crystal & space group & method & phonon contribution to the static permittivity \\
\hline
PdHfF$_{6}$ & #148 & ML-r2SCAN+U and HSE06 & 3.36 \\
WO$_{2}$(NO$_{3}$)$_{2}$ & #14 & ML-r2SCAN and r2SCAN+rVV10 & 2.18 \\
Ba$_{6}$Ca$_{4}$MgCu$_{4}$Rh$_{6}$F$_{48}$ & #2 & ML-r2SCAN+U and HSE06 & 5.3 \\
Zn$_{3}$O$_{4}$ & #57 & ML-r2SCAN+U and HSE06 & 7.8 \\
Sb$_{4}$ON$_{6}$ & #58 & ML-r2SCAN & 11.1 \\
elemental phosphorus (P) & #17 & ML-r2SCAN & 0.237 \\
BeCdSn$_{2}$As$_{4}$ & #121 & ML-r2SCAN & 2.13 \\
MnO(SeO$_{4}$) & #15 & ML-r2SCAN+U and PBEsol+U & 10.4 \\
Cs$_{4}$Hf$_{7}$AgH$_{28}$I$_{3}$ & #8 & ML-r2SCAN+rVV10 and HSE06 & 5.8 \\
thallium indium selenide (TlInSe$_{2}$) & #166 & ML-r2SCAN & 27.5 \\
V$_{2}$CrFe$_{2}$As$_{2}$O$_{14}$ & #121 & ML-r2SCAN & 14.1 \\
Ga$_{2}$Si$_{3}$BN$_{7}$ & #216 & ML-r2SCAN & 4.8 \\
Ag$_{2}$FeGeS$_{4}$ & #7 & ML-r2SCAN and HSE06 & 2.29 \\
FeO$_{2}$Tl & P6$_{3}$mc & ML-r2SCAN & 14.7 \\
MgGaON & Pca21 & ML-r2SCAN & 3.97 \\
ZrOS & Pmmn & ML-r2SCAN & 11.0 \\
Sr$_{4}$MoAuF$_{12}$ & #186 & ML-r2SCAN and HSE06 & 5.3 \\
Zn$_{2}$GaCuB$_{2}$S$_{7}$ & #82 & ML-r2SCAN and PBEsol+U & 2.62 \\
Ga2Ge2O7 & Fd-3m & ML-r2SCAN & 22.7 \\
CuZn$_{2}$(PO$_{4}$)$_{2}$ & #2 & ML-r2SCAN and HSE06 & 4.15 \\
Ca$_{4}$Mn$_{8}$As$_{7}$N & #139 & ML-r2SCAN and PBEsol+U & 10.5 \\
Rb3Y3Cr4S2O24 & P-1 & ML-r2SCAN & 5.1 \\
cadmium diphosphide (CdP$_{2}$) & #164 & ML-r2SCAN and r2SCAN+rVV10 & 2.11 \\
C9H6N2O & P-1 & ML-r2SCAN & 0.96 \\